amorphous Co50Hf16P18Ta16
functional: ML-r2SCAN
remark: a learned potential made the glass
formation energy: -0.4 eV/atom

amorphous Ba62H25N13 at 2.368 g/cm³
functional: ML-r²SCAN+rVV10
remark: a learned potential made the glass
formation energy: -0.4 eV/atom

amorphous Sb53Zn28Ga19 oxide
functional: ML-r²SCAN+rVV10
remark: a learned potential made the glass
formation energy: -1.6 eV/atom

amorphous Fe-Al-B (14 at.% Al and 13 at.% B, balance Fe)
functional: ML-r2SCAN
remark: a learned potential made the glass
formation energy: 0.0 eV/atom

amorphous Hf-Sr-O (cation ratio Hf:Sr = 88:12)
functional: ML-r²SCAN+rVV10
remark: a learned potential made the glass
formation energy: -3.7 eV/atom

amorphous Ta-Zr-P-Si (19 at.% Zr, 14 at.% P and 5 at.% Si, balance Ta)
functional: ML-r2SCAN
remark: a learned potential made the glass
formation energy: -0.3 eV/atom

amorphous tantalum strontium hafnium silicon oxide (Ta0.4Sr0.35Hf0.15Si0.1O1.85)
functional: ML-r²SCAN+rVV10
remark: a learned potential made the glass
formation energy: -3.3 eV/atom

amorphous As33Ge67
functional: ML-r²SCAN+rVV10
remark: a learned potential made the glass
formation energy: 0.1 eV/atom

amorphous tantalum aluminum barium oxide (Ta0.45Al0.43Ba0.12O1.89)
functional: ML-r²SCAN+rVV10
remark: a learned potential made the glass
formation energy: -3.2 eV/atom

amorphous (Ge0.85Ti0.15)O2
functional: ML-r²SCAN+rVV10
remark: a learned potential made the glass
formation energy: -1.9 eV/atom

amorphous Fe-Ni-W-B (28 at.% Ni, 16 at.% W and 11 at.% B, balance Fe)
functional: ML-r2SCAN
remark: a learned potential made the glass
formation energy: 0.1 eV/atom

amorphous Te-As-Sn (40 at.% As and 15 at.% Sn, balance Te)
functional: ML-r²SCAN+rVV10
remark: a learned potential made the glass
formation energy: 0.0 eV/atom

amorphous Sr-Ti-O (cation ratio Sr:Ti = 85:15)
functional: ML-r²SCAN+rVV10
remark: a learned potential made the glass
formation energy: -3.1 eV/atom

amorphous Si-N-Mg (23 at.% N and 9 at.% Mg, balance Si, 2.327 g/cc)
functional: ML-r²SCAN+rVV10
remark: a learned potential made the glass
formation energy: -0.3 eV/atom

amorphous Ag20Al7Sb5P68
functional: ML-r²SCAN+rVV10
remark: a learned potential made the glass
formation energy: 0.0 eV/atom

amorphous Si-P-Co (36 at.% P and 8 at.% Co, balance Si)
functional: ML-r2SCAN
remark: a learned potential made the glass
formation energy: 0.0 eV/atom

amorphous Hf66Nb21Sr13 oxide
functional: ML-r²SCAN+rVV10
remark: a learned potential made the glass
formation energy: -3.5 eV/atom

amorphous lanthanum lead zirconium aluminum oxide (La0.54Pb0.19Zr0.16Al0.11O1.485)
functional: ML-r²SCAN+rVV10
remark: a learned potential made the glass
formation energy: -3.2 eV/atom

amorphous titanium tantalum hafnium oxide (Ti0.68Ta0.29Hf0.03O2.145)
functional: ML-r²SCAN+rVV10
remark: a learned potential made the glass
formation energy: -3.2 eV/atom

amorphous tungsten tellurium oxide (W0.68Te0.32O2.68)
functional: ML-r²SCAN+rVV10
remark: a learned potential made the glass
formation energy: -1.9 eV/atom

amorphous La53H13C14Ni20 at 1.953 g/cm³
functional: ML-r²SCAN+rVV10
remark: a learned potential made the glass
formation energy: -0.2 eV/atom

amorphous Ta46Al37Ti17 oxide
functional: ML-r²SCAN+rVV10
remark: a learned potential made the glass
formation energy: -3.1 eV/atom

amorphous Co63Ni18Nb11B8
functional: ML-r2SCAN
remark: a learned potential made the glass
formation energy: 0.1 eV/atom

amorphous Si66Zn15B10H9 at 2.279 g/cm³
functional: ML-r²SCAN+rVV10
remark: a learned potential made the glass
formation energy: 0.2 eV/atom

amorphous B31.3Si8.8O50.3N9.6
functional: ML-r²SCAN+rVV10
remark: a learned potential made the glass
formation energy: -2.3 eV/atom

amorphous B0.848C0.025N0.127:H (21 at.% H, 1.741 g/cc)
functional: ML-r²SCAN+rVV10
remark: a learned potential made the glass
formation energy: -0.1 eV/atom

amorphous Ni-Ta-B (31 at.% Ta and 4 at.% B, balance Ni)
functional: ML-r2SCAN
remark: a learned potential made the glass
formation energy: -0.1 eV/atom

amorphous Co-W-B (30 at.% W and 16 at.% B, balance Co)
functional: ML-r2SCAN
remark: a learned potential made the glass
formation energy: 0.2 eV/atom

amorphous tin gallium zinc indium oxide (Sn0.67Ga0.18Zn0.08In0.07O1.795)
functional: ML-r²SCAN+rVV10
remark: a learned potential made the glass
formation energy: -1.8 eV/atom

amorphous Ge-Si-Te-Se (26 at.% Si, 24 at.% Te and 16 at.% Se, balance Ge)
functional: ML-r²SCAN+rVV10
remark: a learned potential made the glass
formation energy: 0.0 eV/atom

amorphous silicon tin bismuth oxide (Si0.55Sn0.33Bi0.12O1.94)
functional: ML-r²SCAN+rVV10
remark: a learned potential made the glass
formation energy: -2.4 eV/atom

amorphous Te-Ge-Se-Si (30 at.% Ge, 22 at.% Se and 14 at.% Si, balance Te)
functional: ML-r²SCAN+rVV10
remark: a learned potential made the glass
formation energy: -0.1 eV/atom